Machine-learned estimates follow: all values approximate what the named method would give, and none is a calculation or measurement. Some random noise has been added.

The estimated r²SCAN prediction for the interfacial work of separation (both surfaces relaxed, impurity retained by the one that binds it more strongly) of the Cr(110)/NbN(110) interface with 4.2 atoms of B per square nanometre (remark: not checked against measurements) is 4.4 J m⁻².
Applied to the TiAl(101)/tetragonal zirconia-type HfO2(101) boundary decorated with P at an areal density of 13.4 nm^-2 (remark: this method failed a lab check: a work of adhesion's change between two substrates), estimated r2SCAN+rVV10 gives the work of adhesion (energy per area to part the interface into relaxed surfaces, leaving the impurity where the energy is lower) as 0.4 J m⁻².
For the V(110)/NaF(001) interface after the addition of C at an areal density of 9.6 nm^-2 (remark: this method failed a lab check: a work of adhesion's change between two substrates), estimated r2SCAN+rVV10 gives the work of adhesion (energy per area to part the interface into relaxed surfaces, leaving the impurity where the energy is lower) as about 0.7 J m⁻².
The estimated r2SCAN+rVV10 prediction for the relaxed work of separation (impurity left on the energetically preferred surface) of an interface holding 1 ML of H between Ga(010) and WSi2(101) (remark: this method has passed no lab check, and failed one on pairs that react) is 1.4 J m⁻².
Note that the estimated r²SCAN work of separation after relaxation for the Sb(0001)/LaGaO3(120) stack with 11.5 atoms/nm² of F between the layers (remark: not checked against measurements) is 0.93 J m⁻².
For a system consisting of TiN(001) covered first with Mn at a dose of 7.5e14 cm^-2 and then with Ni(001) (remark: not checked against measurements), the estimated r²SCAN relaxed separation energy per unit area is 2.6 J m⁻².
Note that the estimated r²SCAN work of separation after relaxation for the Ni(111)/VN(110) interface with 5.1 atoms/nm² of H (remark: not checked against measurements) is 2.7 J m⁻².
The short answer is that the estimated r2SCAN+rVV10 relaxed work of separation for an interface holding Ti at 0.36 monolayer coverage between Au(111) and NiSi2(110) (remark: this method has passed no lab check, and failed one on pairs that react) is 2.4 J m⁻².
For a film of Sn(100) on rock salt-type TaN(110) with Cl at an areal density of 8.6 nm^-2 at the interface (remark: not checked against measurements), estimated r²SCAN gives the interfacial work of separation (both surfaces relaxed, impurity retained by the one that binds it more strongly) as 0.30 J m⁻².
The work of separation for an interface holding N at 13.2 atoms per nm² between Ag(111) and Ti5Si3(10-10) (remark: not checked against measurements), according to estimated r²SCAN, is 0.61 J m⁻².
This section concerns TiN(001) on ε-TaN-type TaN(11-20) with H at 0.25 monolayer coverage where the two meet (remark: not checked against measurements), whose interfacial work of separation in estimated r²SCAN is 0.4 J m⁻².
For Sn-terminated Zr2SnC(0001) coated with Fe(110), with 5.8e14 atoms/cm² of F at the boundary (remark: not checked against measurements), estimated r²SCAN gives the relaxed film-substrate work of separation as 1.25 J m⁻².
Our estimated r2SCAN+rVV10 estimate of the relaxed film-substrate work of separation for the In(101)/YF3(111) boundary decorated with 8.4 S atoms per square nanometre (remark: this method failed a lab check: a work of adhesion's change between two substrates) is 0.4 J m⁻².
Next is Nb(110) on TiO2-terminated BaTiO3(001) with S at a dose of 4.2e14 cm^-2 between them (remark: this method failed a lab check: a work of adhesion's change between two substrates), where estimated r2SCAN+rVV10 puts the relaxed adhesion energy (work per area to split the interface, minimized over which surface keeps the impurity) at about 0.6 J m⁻².
